Estimated by a model fitted to DFT

With ML-predicted HSE06, we obtain for an extra, interstitial O atom beside interstitial Fe in monoclinic HfO2 (remark: shallow levels aren't counted) a +4/+3 level relative to the VBM of 0.66 eV.